Estimates, from a fitted model

For each compound: ML-estimated bulk modulus [GPa]; ML-estimated volume per atom [Å³]; ML-estimated enthalpy of formation from the elements [eV/atom]; ML-estimated melting temperature T_m [K]
Cs2ZnH4: 12 22.3 -0.33 595
LiSbF4: 24 14.06 -2.7 597
Be3Sb1.98Te0.02: 67 17.34 -0.03 1351
Nb6B: 200 16.42 -0.18 2121
Ta2NSe: 110 15.17 -1.0 2088
Ir0.15Ru0.85: 320 13.65 -0.02 2465
SrReH9: 26 9.66 -0.22 671
C2/m RbIn5S8: 47 23.8 -0.9 1246
La2Eu3V3O15: 120 13.83 -3.3 1874
Ca2Sm6CoSn6O24: 180 12.97 -2.8 2021
CsScO2: 68 18.71 -3.0 1840
FeTeS4: 29 21.9 -0.22 820
Al0.2Ga0.6In6.32W0.88: 60 23.5 0.03 672
BeGa2O4: 210 9.24 -2.5 1906
KTlW2O6: 170 13.34 -2.0 1573
Zr0.93Ce0.07O2: 170 11.63 -3.8 2434
P4/mmm LaTl5Cu: 49 25.9 -0.21 860
Li4ZrSc3Ag3Ge5: 80 16.97 -0.60 1375
SrSi2O5: 110 11.97 -3.3 1586
Ir0.4312Rh0.1078Nb3Te4: 66 24.1 -0.54 1604
Mn3ZnSiAs4: 63 20.1 -0.32 1297
Mn0.882Sr0.098Fe2.01O4: 160 10.98 -1.9 1727
LaIr8P3H7: 160 11.44 -0.35 1217
Cd0.84Be0.16Te: 44 31.5 -0.48 1218
Tl1.92Cd0.08Mn2O7: 210 11.13 -1.5 1435
Ir0.6Cu0.4: 250 13.41 0.04 1759
YCaH3MoO7: 61 11.75 -2.3 1107
MnFe2: 140 12.10 -0.02 1635
NaAs: 26 24.3 -0.40 859
Co5Si2.7B0.3: 210 10.87 -0.44 1523
P63mc Ce4SiN4: 120 16.95 -1.6 2152
NdIr: 110 21.7 -0.61 1824